{"formula": "non-crystalline PdPbBN (atomic ratio Pd:Pb:B:N = 16:8:51:25)", "xc": "ML-r2SCAN meta-GGA", "remark": "a learned potential made the glass", "density [g cm⁻³]": 5.82}